These calculated values have been blurred a little, so none is exact

Calculations on one Ta atom in place of a host Hf atom immediately neighbouring the N-on-O substitution in HfZrO4 (space group Pc) (an ordered alloy) with approximate HSE06 yield a defect-pair binding energy for N_O(+3) + Ta_Hf(+1) → N_O–Ta_Hf(+4) of -0.8 eV. Calculations on a nearest-neighbor pair of titanium substituting for hafnium and a nitrogen atom occupying an oxygen site in monoclinic HfO2 (space group P21/c) with approximate HSE06 (remark: the host may rearrange around N_O–Ti_Hf(+5); the host may rearrange around N_O(+6); N_O(+6) may not be converged) yield a binding energy evaluated at the host's own trapped hole's level of 0.1 eV. Calculations on the F_O-Ga_Zr pair in monoclinic ZrO2 (space group P21/c) with approximate HSE06 yield an energy released by the reaction F_O(0) + Ga_Zr(-1) + e⁻ → F_O–Ga_Zr(-2) of 0.81 eV. With approximate HSE06, we obtain for Ga replacing a Sn atom next to a Ga atom occupying a Sn site in rutile SnO2 an energy lowering upon pairing, Ga_Sn(-1) + Ga_Sn(-1) → Ga_Sn–Ga_Sn(-2) of -0.62 eV. With approximate HSE06, we obtain for the first-neighbour pair formed by N at a site normally held by O and substitutional C on the Al site in α-Al2O3 a charge-conserving binding energy for C_Al(+1) + N_O(-1) → C_Al–N_O(0) of 2.58 eV. With approximate hybrid DFT (HSE06), we obtain for a vanadium atom occupying a Si lattice site neighboring a F atom occupying a C lattice site in 4H-SiC (space group P63mc, hexagonal) a binding energy of the complex (F_C^{×} + vanadium_Si′ -> (F_C–vanadium_Si)′, positive means attraction) of 1.41 eV. Calculations on silicon replacing a gallium atom beside a B_Ga substitution in wurtzite GaN (space group P63mc) with approximate HSE06 yield a binding energy of the pair in charge state +1 of -0.01 eV. With approximate HSE06, we obtain for Al substituting for Ge immediately neighbouring Si occupying one Ge site in diamond-cubic Ge a binding energy with the Fermi level at mid-gap of 0.26 eV.